Estimates, from a fitted model

# ML-estimated band gap energy [eV]; ML-estimated compression modulus [GPa]; ML-estimated high-frequency dielectric constant
S0.7Se0.3 | 2.29, 10.4, 5.5
KGd0.96Tb0.04S2 | 3.72, 45.1, 4.75
Ba1 Ge2 P6 Si2 Sr2 | 1.50, 56, 9.2
As1 Cl3 La4 S3 | 2.20, 56, 6.0
Mg2Ge0.11Si0.89 | 0.80, 55, 13.6
MgMnTe0.64Rh0.36Se6 | 1.18, 34.1, 9.5
Na1 S1 Tl1 | 1.86, 19.9, 6.1
Ga3 Nd1 S6 | 2.67, 58, 6.1
Cs2HgAs4S8 | 2.21, 18.6, 5.7
Te0.92In0.08 | 0.46, 26.4, 23.8
Si0.92Ce0.08O2 | 4.43, 60, 2.46
Dy1 La3 Se6 | 1.39, 68, 8.3
Mg2Si0.25Sn0.75 (Fm-3m, no. 225) | 0.44, 45.0, 15.5
Ag3SBr0.4I0.6 | 1.01, 44.2, 6.3
Cu2ZnSn0.52Si0.48S4 | 1.99, 81, 6.6
Tl3AsO4 | 2.97, 20.0, 4.26